Machine-learning estimates, not calculations

Task: estimate the ML-predicted HSE06 result for Se replacing a C atom paired with an extra, interstitial Cu atom in 4H-SiC.
Answer: energy gain upon Se_C(+2) + Cu_i(+1) → Se_C–Cu_i(+3) -0.83 eV

Task: estimate the estimated HSE06 result for a Ni interstitial beside a Li atom occupying a Zr site in monoclinic ZrO2.
Answer: binding energy, neutral complex from neutral partners 5.24 eV

Task: estimate the surrogate HSE06 result for a nearest-neighbor pair of a copper interstitial and a Si_Ga substitution in hexagonal GaN.
Answer: charge-conserving binding energy for Si_Ga(+1) + Cu_i(+1) → Si_Ga–Cu_i(+2) -0.38 eV

Task: estimate the surrogate r2SCAN result for interstitial As [+1] in HfO2 in P21/c (monoclinic).
Answer: hopping barrier for long-range diffusion 2.76 eV